## rhombohedral Co3 Ru3 Si2 (R3m, rhombohedral)
ML-r2SCAN meta-GGA results
average linear thermal expansivity at T = 300 K: 8 ×10⁻⁶ K⁻¹

## MnPd6In5 (Cmmm)
ML-r2SCAN meta-GGA results
unscreened plasma frequency: 6.1 eV